# Neural-network predictions for real and hypothetical materials (not simulated directly)

rhombohedral Sb<sub>2</sub>Te<sub>2</sub>Se(0001)/hexagonal WSe<sub>2</sub>(0001) interface, coincidence cell 2
functional: ML-r2SCAN+rVV10
remark: this method failed a lab check
work of separation per unit area: 0.28 J/m^2

P4/mcc TaTe4(100) on I-4 Cu2ZnSnSe4(100)
functional: ML-r2SCAN+rVV10
remark: this method failed a lab check
work of separation per unit area: 0.43 J/m^2

tetragonal TiAlN<sub>2</sub>(001) [rock salt (100)]/cubic Ra(110) interface
functional: ML-r2SCAN+rVV10
remark: this method failed a lab check
work of separation per unit area: 0.76 J/m^2

orthorhombic Ru<sub>5</sub>Si<sub>3</sub>(010)/hexagonal MoSe<sub>2</sub>(0001) interface
functional: ML-r2SCAN+rVV10
remark: this method failed a lab check
work of separation per unit area: 1.04 J/m^2

orthorhombic Bi<sub>2</sub>Al<sub>4</sub>O<sub>9</sub>(100)/cubic Pt(100) interface, coincidence cell 3
functional: ML-r2SCAN+rVV10
remark: this method failed a lab check
work of separation per unit area: 1.28 J/m^2

orthorhombic V<sub>2</sub>MoO<sub>8</sub>(010)/cubic ThO<sub>2</sub>(110) interface, coincidence cell 2
functional: ML-r2SCAN+rVV10
remark: this method failed a lab check
work of separation per unit area: 1.27 J/m^2

hexagonal NbAu<sub>2</sub>(10-10)/cubic K<sub>2</sub>O(111) interface
functional: ML-r2SCAN+rVV10
remark: this method failed a lab check
work of separation per unit area: 1.37 J/m^2

monoclinic TiS<sub>3</sub>(001)/cubic LaN(100) interface
functional: ML-r2SCAN+rVV10
remark: this method failed a lab check
work of separation per unit area: 0.80 J/m^2

monoclinic MoO<sub>2</sub>(10-1)/hexagonal YGa<sub>2</sub>(10-11) interface
functional: ML-r2SCAN+rVV10
remark: this method failed a lab check
work of separation per unit area: 1.87 J/m^2

cubic Fe(110)/cubic TiRu(110) interface
functional: ML-r2SCAN+rVV10
remark: this method failed a lab check
work of separation per unit area: 5.37 J/m^2

Pm-3m YMg(110) on Fm-3m Cu(110), fit 4
functional: ML-r2SCAN+rVV10
remark: this method failed a lab check
work of separation per unit area: 2.85 J/m^2

rhombohedral Ba<sub>2</sub>PCl(10-14)/cubic Ca<sub>4</sub>Al<sub>6</sub>O<sub>13</sub>(100) interface
functional: ML-r2SCAN+rVV10
remark: this method failed a lab check
work of separation per unit area: 1.06 J/m^2

P63/mmc WSe2(0001) on P63/mmc Ti2AlC(0001)
functional: ML-r2SCAN+rVV10
remark: this method failed a lab check
work of separation per unit area: 1.84 J/m^2

cubic Ag<sub>3</sub>PO<sub>4</sub>(100)/trigonal MgI<sub>2</sub>(0001) interface
functional: ML-r2SCAN+rVV10
remark: this method failed a lab check
work of separation per unit area: 0.42 J/m^2

orthorhombic SrGd<sub>2</sub>O<sub>4</sub>(001)/orthorhombic YScO<sub>3</sub>(100) interface
functional: ML-r2SCAN+rVV10
remark: this method failed a lab check
work of separation per unit area: 1.73 J/m^2

cubic CsPbF<sub>3</sub>(110)/cubic ScN(100) interface
functional: ML-r2SCAN+rVV10
remark: this method failed a lab check
work of separation per unit area: 0.67 J/m^2